Surrogate-model predictions (not first-principles results).

Pm-3m RuAl(100) on top of F-43m BAs(110) by ML-r2SCAN+rVV10 with HSE06 band edges (remark: this method failed a lab check) → φBp 0.44 eV
Ti2S5 (C2/m) by ML-r2SCAN+rVV10 → cohesion energy 4.81 eV per atom
TlBaTaSe4 (P21/m) by ML-r2SCAN+rVV10 shifted to the HSE06 gap → estimated offset of the absorption onset above the band gap 0.235 eV
Fm-3m HfO2(110) on an I-42d CuGaS2(110) substrate by ML-r2SCAN+rVV10 with HSE06 band edges → conduction band discontinuity ΔEc (positive if higher in HfO2) 0.55 eV